Surrogate-model predictions

cubic HfMo2(100) on a cubic LaMg(100) substrate by ML-predicted r2SCAN+rVV10 → interfacial work of separation 2.78 J m⁻²
cubic Ni(110) on an orthorhombic ZrPtGe(100) substrate by ML-predicted r2SCAN+rVV10 → interfacial work of separation 4.78 J m⁻²